Estimates for ideal, clean interfaces

Sb$_2$Te$_3$(0001)/K$_3$P(10-10) stack | ML-predicted r2SCAN+rVV10 | work of separation: 0.45 J/m²
Cu(111)/FePt(100) stack | ML-predicted r2SCAN+rVV10 | work of separation: 3.44 J/m²
Al(111)/NdCd(100) stack | ML-predicted r2SCAN+rVV10 | work of separation: 2.23 J/m²
AuSn(0001)/Ti$_6$O(0001) stack | ML-predicted r2SCAN+rVV10 | work of separation: 3.43 J/m²
RuSb$_2$(010)/Dy$_2$O$_2$Te(101) stack | ML-predicted r2SCAN+rVV10 | work of separation: 0.6 J/m²
GaP(110)/Zn$_2$V$_2$O$_7$(021) stack | ML-predicted r2SCAN+rVV10 | work of separation: 0.73 J/m²
Ccce AuSn4(010) on Fm-3m TbAs(100) | ML-predicted r2SCAN+rVV10 | work of separation: 0.85 J/m²
Ni(100)/V$_3$Si(100) stack | ML-predicted r2SCAN+rVV10 | work of separation: 5.39 J/m²
Ti$_3$Al(0001)/cubic C(111) stack | ML-predicted r2SCAN+rVV10 (remark: this method failed a lab check: work of separation) | work of separation: 6.09 J/m²
YCo$_5$(10-10)/ErMg(100) stack | ML-predicted r2SCAN+rVV10 | work of separation: 3.77 J/m²
Sr(001)–diamond-structured C(110) interface | ML-predicted r2SCAN+rVV10 (remark: this method failed its lab check) | work of separation: 2.23 J/m²
Im-3m Na(110) on Pbcn Mo2C(010) | ML-predicted r2SCAN+rVV10 | work of separation: 1.77 J/m²
Ba$_3$SnO(110)/perovskite CaSnO$_3$(001) stack | ML-predicted r2SCAN+rVV10 (remark: this method failed a lab check: work of separation) | work of separation: 0.97 J/m²
Ba$_3$P$_4$(010)/CuPN$_2$(110) stack | ML-predicted r2SCAN+rVV10 | work of separation: 1.27 J/m²
Cu$_6$Sn$_5$(100)/PdTe(10-10) stack | ML-predicted r2SCAN+rVV10 | work of separation: 1.32 J/m²
Li(110)–MoC(10−10) interface | ML-predicted r2SCAN+rVV10 (remark: this method has passed no lab check, and failed one on pairs that react) | work of separation: 2.97 J/m²
Cmcm Sr2Ta2O7(010) on Fm-3m K2PtCl6(110) | ML-predicted r2SCAN+rVV10 | work of separation: 0.3 J/m²
TiC(100)/Mg$_2$NF(001) stack | ML-predicted r2SCAN+rVV10 (remark: this method failed a lab check: work of separation) | work of separation: 2.15 J/m²
NbPd$_3$(101)/Li$_2$S(110) stack | ML-predicted r2SCAN+rVV10 (remark: this method failed a lab check: work of separation) | work of separation: 1.39 J/m²
NbPd$_3$(112)/Mo$_2$GaC(0001) stack | ML-predicted r2SCAN+rVV10 | work of separation: 4.7 J/m²
ZrC(100)/Hf$_2$Te(001) stack | ML-predicted r2SCAN+rVV10 | work of separation: 1.31 J/m²
YGe$_3$(001)/LiBr(110) stack | ML-predicted r2SCAN+rVV10 (remark: this method failed a lab check: work of separation) | work of separation: 0.5 J/m²
DyH$_2$(111)/ScAl$_3$(111) stack | ML-predicted r2SCAN+rVV10 | work of separation: 1.59 J/m²
NbAs(001)/V$_2$C(110) stack | ML-predicted r2SCAN+rVV10 | work of separation: 4.72 J/m²